However they are worded, all statements below give machine-learned estimates of the named method's results, not calculations or measurements. Some random noise has been added.

The ML-r2SCAN prediction for the bulk-to-interface transfer energy (dopant energy at the best interface site minus that in the semiconductor) of the Nb3Rh/Si(110) interface with an interstitial C atom (remark: an idealized interface) is -3.0 eV.
The ML-r2SCAN data give the dopant segregation energy (best interface site relative to the semiconductor interior, negative if the interface is preferred) for C substituting for Ge at the interface between VRh and Ge(111) (remark: an idealized interface) as -0.8 eV.
According to ML-r2SCAN, the minimum segregation energy (interface minus semiconductor interior, at the most favourable site) for the S_Si substitutional defect at the buried interface of NbCr2 (relaxed from COD 1524739)-covered Si(001) (remark: an idealized interface) equals -2.7 eV.
This section concerns the Cu_i defect at the buried interface of TaCr2 (relaxed from COD 1527318)-covered Si(111) (remark: an idealized interface), whose segregation energy (best interface site versus semiconductor bulk, negative values favour pile-up) in ML-r2SCAN is -1.61 eV.
Going by ML-r2SCAN, the dopant segregation energy (best interface site relative to the semiconductor interior, negative if the interface is preferred) for the Sr5Ge3/Si(110) heterointerface hosting the Se-on-Si substitution (remark: an idealized interface) should be -3.14 eV.
The entry for VGe2 on Si(111) with Mo at an interstitial site at the interface (remark: an idealized interface) records the ML-r2SCAN interface segregation energy (referenced to the dopant inside the semiconductor, negative if the best interface site attracts it) as -2.8 eV.
Using ML-r2SCAN, we find that the best-site segregation energy for Al substituting for Si at the Si(001) face beneath a layer of PdGe (remark: an idealized interface) is -1.43 eV.
We consider interstitial vanadium at the HfSi (FeB type)/SiGe(110) interface (remark: an idealized interface), for which the ML-r2SCAN interface segregation energy is -2.83 eV.
The ML-r2SCAN number for the dopant segregation energy of substitutional Be on the Si site in the interfacial region of HfGa3/Si(110) (remark: an idealized interface) is -1.7 eV.
For the segregation energy of the S interstitial at an interface site in the ZrSi/Ge(111) stack (remark: an idealized interface), ML-r2SCAN yields about -2.79 eV.
The ML-r2SCAN functional places the dopant segregation energy (best interface site relative to the semiconductor interior, negative if the interface is preferred) for one Cr atom in an interstitial position at the plane of contact between amorphous In0.8Nb0.2O1.7 and Si(001) (remark: an idealized interface; a learned potential made the glass) at about -0.9 eV.
The value we adopt for the ML-r2SCAN interface segregation energy (lowest-energy interface site minus semiconductor bulk site) of Bi substituting for Ge at the interface that Ge(111) forms with W (remark: an idealized interface) is -1.3 eV.
If you need the energy of segregation (dopant at the optimal interface site minus dopant in the semiconductor) for Bi on Ge(001) with interstitial N at the interface (remark: an idealized interface), ML-r2SCAN gives about -1.3 eV.
Going by ML-r2SCAN, the bulk-to-interface transfer energy (dopant energy at the best interface site minus that in the semiconductor) for one Co atom in an interstitial position at the Bi/Si(001) interface (remark: an idealized interface) should be -0.70 eV.
